ML estimates for known or invented materials

At the ML-r²SCAN+rVV10 level, Li$_2$Ge$_3$BH$_5$N$_5$ (No. 107) shows a B$_0$ of 43.6 GPa. According to ML-r2SCAN, HfTiZn intermetallic (No. 107) has a B$_0$ of 117 GPa. At the ML-r²SCAN+U level, RaCoTeO$_6$ (No. 87) shows a B$_0$ of 105 GPa. At the ML-r2SCAN level, the sodium beryllium nitride NaBe$_4$N$_3$ (No. 6) shows a B$_0$ of 147 GPa. According to ML-r2SCAN, the ruthenium aluminum germanide Ru$_2$AlGe$_2$ (No. 12) has a B$_0$ of 181 GPa. At the ML-r2SCAN level, the lanthanum silver manganese selenide La$_2$AgMnSe$_5$ (No. 26) shows a B$_0$ of 61 GPa. At the ML-r²SCAN+rVV10 level, Sr$_3$Mg$_2$As$_2$Te$_2$ (No. 166) shows a B$_0$ of 43.7 GPa. At the ML-r2SCAN level, Ba$_2$HfMg$_2$Si$_3$O$_{12}$ (No. 14) shows a B$_0$ of 99 GPa. At the ML-r²SCAN+rVV10 level, the sodium lithium molybdenum oxide Na$_3$Li$_2$Mo$_5$O$_{10}$ (No. 14) shows a B$_0$ of 129 GPa. At the ML-r²SCAN+rVV10 level, C12H8AgN2S4 (#14) shows a B$_0$ of 14.0 GPa. At the ML-r²SCAN+U+rVV10 level, TiP7W7O40 (P4/m) shows a B$_0$ of 73 GPa. According to ML-r2SCAN, Hf$_3$Sn$_2$ intermetallic (No. 127) has a B$_0$ of 120 GPa. According to ML-r2SCAN, In$_2$Ga$_4$Au$_3$ intermetallic (No. 62) has a B$_0$ of 82 GPa. According to ML-r2SCAN, ScTaSi2O8 (I-4m2) has a B$_0$ of 240 GPa. At the ML-r2SCAN level, the zinc platinum tungsten nitride Zn$_{18}$PtW$_{17}$N$_{36}$ (No. 1) shows a B$_0$ of 245 GPa. At the ML-r²SCAN+rVV10 level, Rb$_2$Cu$_2$Th$_5$ intermetallic (No. 2) shows a B$_0$ of 22.2 GPa.